These notes report only estimates from a machine-learned model of what the named methods would give, not calculations or measurements. Some random noise has been added.

For Sc at an interstitial site placed at the Na-on-Si(001) interface (remark: an idealized interface), ML-estimated r2SCAN gives the solute segregation energy (energy with the dopant at its preferred interface site less that with it in the semiconductor) as -1.4 eV.
In ML-estimated r2SCAN, the segregation energy (energy change on moving the dopant from inside the semiconductor to its most stable interface site) associated with the Ta interstitial at an interface site in the Lu3Si5/Ge(001) stack (remark: an idealized interface) is -3.52 eV.
The value we adopt for the ML-estimated r2SCAN best-site segregation energy (interface minus semiconductor interior) of one Al atom in an interstitial position sitting between the Hf2Ga3 (relaxed from COD 1522706) film and the Ge(111) surface (remark: an idealized interface) is -2.9 eV.
Entry for Zn occupying one Si site at the interface that Si(001) forms with YB2 (remark: an idealized interface): ML-estimated r2SCAN best-site segregation energy = -2.0 eV.
Here the dopant segregation energy for substitutional Sn on the Si site at the interface of Si(001) with an overlayer of ScB2 (remark: an idealized interface) is given by ML-estimated r2SCAN as -0.4 eV.
